1. AuPb₂ on top of InAlAs₂(110): ML-r2SCAN interface energy 0.59 J/m²
2. Mo₃Ge on top of BP(110): ML-r2SCAN interface energy 1.90 J/m²